These calculated values have been blurred a little, so none is exact

Q: What does approximate HSE06 give for a complex of substitutional germanium on the silicon sublattice and tellurium substituting for silicon in silicon?
A: The neutral-state association energy is 0.15 eV.

Q: What does approximate r2SCAN give for Si on the In site paired with a In vacancy in the -2 charge state in InP (space group F-43m) (zinc-blende)?
A: The migration barrier (in all three dimensions) is 2.83 eV.

Q: What does approximate HSE06 give for Mg in place of one Zn atom next to Sn replacing an In atom in InGaZnO4 (space group P2/m) (an ordered alloy)?
A: The complex binding energy, Mg_Zn(0) + Sn_In(+1) → Mg_Zn–Sn_In(+1) is -0.12 eV.

Task: estimate the approximate HSE06 result for Al substituting for Ga next to substitutional N on the O sublattice in β-Ga2O3 (remark: Al_Ga–N_O(+5) may not be converged; Al_Ga–N_O(+4) has rearranged away from the named sites; the host may rearrange around Al_Ga–N_O(+4); the host may rearrange around Al_Ga–N_O(+5)).
Answer: +5/+4 level, VBM-referenced 0.95 eV